ML-r²SCAN gives Ga2ZrO5 (space group No. 62) an estimated lowest direct bandgap including spin-orbit interaction of 3.75 eV.
ML-r²SCAN gives Mn2Ir14Pb4Au3 (space group No. 194) a K/μ of 3.08.
ML-r²SCAN predicts that Ba2BiMoO6 (space group No. 225) has a volume-normalized absorption cross section of a small nanosphere in water (700–1350 nm) of 7.51 μm²/μm³.
ML-r²SCAN predicts that Nb2Ir3Pt2 (space group C2/m) has a width of the hyperbolic region of 0.000 eV.